Estimated by a model fitted to DFT

## low quartz (SiO2), complex of a vacant Si site and interstitial F
ML-estimated HSE06 results
remark: shallow levels aren't counted
-1/-3 charge-state transition energy above the VBM: 5.03 eV